A fitted model's guesses for known or invented materials (not simulated directly).

| Crystal | Functional | Remark | Predicted optical gap E_opt from Tauc extrapolation [eV] |
|---|---|---|---|
| amorphous zirconium-gallium-germanium-selenium (28 at.% Zr, 16 at.% Ga, 13 at.% Ge and 43 at.% Se) | ML-r²SCAN with HSE06's shift | a learned potential made the glass; this method failed a lab check | 1.78 |
| amorphous Ge40P18Se42 | ML-r²SCAN with HSE06's shift | a learned potential made the glass; this method failed a lab check | 0.87 |
| amorphous Ta19Sr11.4Zn5.4O64.2 | ML-r²SCAN with HSE06's shift | a learned potential made the glass; this method failed a lab check | 4.97 |
| amorphous Ti24Zr9.3O66.7 | ML-r²SCAN with HSE06's shift | a learned potential made the glass; this method failed a lab check | 4.10 |
| amorphous Cu77La23 oxide | ML-r²SCAN with HSE06's shift | a learned potential made the glass; this method failed a lab check | 3.48 |
| amorphous Si57Te31S12 | ML-r²SCAN with HSE06's shift | a learned potential made the glass; this method failed a lab check | 1.23 |
| amorphous Y18.2Ta11.3Si6.9O51.4N12.1 | ML-r²SCAN with HSE06's shift | a learned potential made the glass; this method failed a lab check | 4.10 |
| amorphous Ti28.2Ga6.2O65.6 | ML-r²SCAN with HSE06's shift | a learned potential made the glass; this method failed a lab check | 4.06 |